{"formula": "Mg3Rh4Mn", "sg": "I41/amd", "case": "(001) surface", "xc": "ML-r2SCAN", "surface energy σ [J/m2]": 1.82}
{"formula": "ZnCuTa", "sg": "Imma", "case": "(001) surface plane", "xc": "ML-r2SCAN", "surface energy σ [J/m2]": 2.27}
{"formula": "BiCO4", "sg": "Pnna", "case": "(011) surface", "xc": "ML-r2SCAN", "surface energy σ [J/m2]": 0.32}
{"formula": "CdZr4As3", "sg": "P-3m1", "case": "(10-10) surface", "xc": "ML-r2SCAN", "surface energy σ [J/m2]": 1.20}
{"formula": "Ni4N2H4ClF5", "sg": "Pm", "case": "(010) surface plane", "xc": "ML-r2SCAN", "surface energy σ [J/m2]": 0.54}
{"formula": "Ni3CoY2As4", "sg": "P-4m2", "case": "(001) surface plane", "xc": "ML-r2SCAN+rVV10", "surface energy σ [J/m2]": 1.42}
{"formula": "Sc8Ag3Ca3", "sg": "Immm", "case": "(130) surface plane", "xc": "ML-r2SCAN", "surface energy σ [J/m2]": 0.99}
{"formula": "Ga7ZnTi7Ta", "sg": "Pma2", "case": "(100) surface plane", "xc": "ML-r2SCAN", "surface energy σ [J/m2]": 1.79}